README: all listed values are machine-learned estimates of what the stated method would give and should not be cited as calculations or measurements. Some random noise has been added.

Estimated solute segregation energy (energy with the dopant at its preferred interface site less that with it in the semiconductor) for tellurium substituting for Si at an interface site in the TiPt8/Si (110) stack (remark: an idealized interface) (estimated DFT-r2SCAN): about -1.9 eV.
Within the estimated DFT-r2SCAN approximation, the solute segregation energy (energy with the dopant at its preferred interface site less that with it in the semiconductor) for manganese at an interstitial site at the boundary between Si3Ge (001) and a film of a-Al2O3 (remark: an idealized interface; a learned potential made the glass) takes the value about -0.1 eV.
Here the dopant segregation energy (best interface site relative to the semiconductor interior, negative if the interface is preferred) for an extra tantalum atom between lattice sites in the interfacial region of Hf2Si/SiGe (001) (remark: an idealized interface) is given by estimated DFT-r2SCAN as -2.4 eV.
According to estimated DFT-r2SCAN, the segregation energy (final minus initial energy as the dopant leaves the semiconductor interior for the best interface site) for the Co_i defect at the buried interface of Hf3Si2-covered Si (111) (remark: an idealized interface) equals -2.86 eV.
With estimated DFT-r2SCAN, the segregation energy (energy change on moving the dopant from inside the semiconductor to its most stable interface site) for interstitial copper at the interface between Hf5Ge3 and Si (001) (remark: an idealized interface) is -1.7 eV.
Based on estimated DFT-r2SCAN, the bulk-to-interface transfer energy (dopant energy at the best interface site minus that in the semiconductor) for the Gd3Si5/Si (110) heterointerface hosting the As_Si substitutional defect (remark: an idealized interface) is estimated at about -0.92 eV.
